* amorphous Se79Sc21 oxide: ML-DFT-r2SCAN (remark: a learned potential made the glass) energy of formation -1.84 eV/atom
* single-layer MoSe<sub>2</sub> in contact with CoSi<sub>2</sub>(110): ML-r2SCAN+rVV10 unrelaxed work of separation W<sub>sep</sub> 0.66 J m-2
* non-crystalline barium titanium oxide (Ti/(Ba+Ti) = 0.38): ML-r2SCAN with HSE06's shift (remark: a learned potential made the glass; this method failed a lab check) predicted band gap energy by the Tauc method 4.72 eV
* cubic ScAl<sub>2</sub>Au (F-43m, cubic), V<sub>Al</sub>[0] center, Al-rich: ML-DFT-r2SCAN E<sub>form</sub> 0.30 eV